# Learned estimates of DFT results for real and hypothetical materials (not calculations)

Task: estimate the ML-r2SCAN meta-GGA result for the MnO$_2$(010) surface (Pnnm, no. 58) (from the bulk band edges).
Answer: ionization potential 7.85 eV

Q: What does ML-r2SCAN meta-GGA give for IrCa/amorphous ZrO$_2$ (remark: a learned potential made the glass; this method failed a lab check)?
A: The effective work function is 3.59 eV.

Q: What does ML-r2SCAN meta-GGA give for Ca$_6$Ge$_3$Pd$_{24}$SiSr$_2$ (Fm$\bar{3}$m, no. 225)?
A: The shear modulus is 35.1 GPa.

Q: What does ML-r2SCAN+rVV10 with HSE06 band edges give for ZnO (11$\bar{2}$0) covered by Cu$_2$ZnSnSe$_4$ (100)?
A: The valence offset (film less substrate) is 1.68 eV.

Q: What does ML-DD-RSH-CAM give for Cl on S's site in La3CuSiS7 (P63) (remark: further charges may be stable)?
A: The transition level above valence band (+1/0) is 2.95 eV.

Task: estimate the ML-r2SCAN+rVV10 with HSE06 band edges result for Mg$_2$SiO$_4$ (100) (olivine structure) with a Ni (001) overlayer.
Answer: electron barrier 3.33 eV

Task: estimate the ML-r2SCAN meta-GGA result for B$_{10}$CuTh$_2$ (Pbam, no. 55).
Answer: bulk modulus 203 GPa

Task: estimate the ML-r2SCAN meta-GGA result for the Al$_4$Ca$_3$O$_{18}$Sr$_3$Te$_2$(10$\bar{1}$0) surface (P321, no. 150).
Answer: ionization potential 5.97 eV

Q: What does ML-r2SCAN meta-GGA give for Zr4CaSb (P4/mcc)?
A: The plasma frequency is 2.51 eV.

Q: What does ML-r2SCAN meta-GGA give for Hf$_3$OTl (Cmcm, no. 63) (remark: without LO-TO splitting)?
A: The highest zone-center phonon frequency is 435 cm⁻¹.

Q: What does ML-r2SCAN+rVV10 give for the LiScSe$_2$(001) surface (I4$_1$/a, no. 88)?
A: The ionization potential is 5.54 eV.

Q: What does ML-r2SCAN+rVV10 give for monolayer Bi2Te3 on NbN(100)?
A: The unrelaxed work of separation is 1.02 J/m².

Task: estimate the ML-HSE06 hybrid DFT result for the AlDyO$_3$(10$\bar{1}$1) surface (P6$_3$/mmc, no. 194) (from the bulk band edges) (remark: 4f levels left out).
Answer: ionization potential 5.81 eV

Q: What does ML-r2SCAN with HSE06 band edges give for a LaPt$_5$ contact on Ge (001) (remark: this method failed a lab check)?
A: The electron barrier is 0.62 eV.

Q: What does ML-r2SCAN meta-GGA give for Ba$_5$FO$_{12}$P$_3$ (P6$_3$/m, no. 176)?
A: The hole mass is 11.3 m_e.

Q: What does ML-HSE06 hybrid DFT give for C$_2$GeSn (P$\bar{4}$m2, no. 115)?
A: The predicted band gap is 1.55 eV.

Task: estimate the ML model of the study of a defect (r2SCAN, against HSE06's band edges) result for interstitial O in Y24Cr7BiO48 (Aea2) (remark: further charges may be stable).
Answer: defect's formation energy in mid-gap, under the growth that favours it 0.29 eV

Task: estimate the ML model of a dielectric-dependent hybrid+SOC result for β-AlInO3/β-Ga2O3 on β-Al0.5In0.25Ga1.25O3(010) (remark: this method failed a lab check).
Answer: electron barrier from the first layer into the second -0.11 eV

Task: estimate the ML-r2SCAN meta-GGA result for Al$_4$Cu$_3$NiY$_2$ (P$\bar{4}$m2, no. 115).
Answer: bulk modulus 104 GPa

Task: estimate the ML-r2SCAN meta-GGA result for TiVZn2 (I41md).
Answer: shear modulus 59 GPa

Q: What does ML-r2SCAN+rVV10 give for hexagonal MoTe$_2$ (0001) grown on HgCdO$_2$ (100) (remark: this method failed a lab check)?
A: The work of separation is 0.41 J/m².

Q: What does ML-r2SCAN+rVV10 give for amorphous Ta$_2$O$_5$-doped TiO$_2$ (19.8 mol% Ta$_2$O$_5$) (remark: a learned potential made the glass)?
A: The Young's modulus is 108 GPa.

Task: estimate the ML-r2SCAN+rVV10 result for amorphous Y$_{0.52}$Si$_{0.48}$O$_x$N$_y$ (N/(N+O) = 0.21) (remark: a learned potential made the glass).
Answer: density 4.12 g/cm³

Q: What does ML-r2SCAN meta-GGA give for the GaS$_5$Zn$_4$(201) surface (P4/mmm, no. 123)?
A: The surface energy is 0.38 J/m².